Machine-learning estimates for materials that may not exist (not calculations).

With ML-r2SCAN+rVV10, we obtain for Cu3Au(111) bonded to TiSi-ended pentatitanium trisilicide (10−11) (remark: this method failed a lab check) a work of separation (WoS) of 3.03 J/m2.
With ML-r2SCAN+rVV10, we obtain for magnesium(0001) bonded to ditungsten boride (101) (remark: this method failed a lab check) a work of separation (WoS) of 2.88 J/m2.